These calculated values have been blurred a little, so none is exact

1. silicon, Pt on Si's site next to S on Si's site: approximate HSE06 binding energy for Pt_Si(-1) + S_Si(0) + e⁻ → Pt_Si–S_Si(-2) 1.78 eV
2. monoclinic HfO2, substitutional Nb on the Hf site in the first coordination shell of Al occupying one Hf site: approximate HSE06 energy released by the reaction Al_Hf(-1) + Nb_Hf(+1) → Al_Hf–Nb_Hf(0) -0.05 eV
3. Ga2O3 (C2/m), Mn interstitial in charge state +2, β-phase, unpaired electrons: 5: approximate r2SCAN energy barrier for diffusion (excluding formation) (along [0 1 0]) 0.95 eV
4. θ-Al2O3, first-neighbour pair formed by Hf occupying one Al site and the Al vacancy: approximate HSE06 location of ε(0/-1) above the valence band edge 1.13 eV
5. 4H-SiC, Mg_Si-V_C pair: approximate HSE06 reaction energy gain for Mg_Si(-2) + v_C(+1) → Mg_Si–v_C(-1) 2.45 eV
6. monoclinic ZrO2, C_O-Sc_Zr complex: approximate HSE06 binding energy (positive if they attract) (Fermi level at the conduction band's bottom) -0.41 eV